Surrogate-model predictions

m-HfO2, As–Na complex (As_O–Na_i); ML-estimated HSE06 hybrid DFT (remark: shallow levels aren't counted); (8+/6+) charge transition level above the VBM 0.75 eV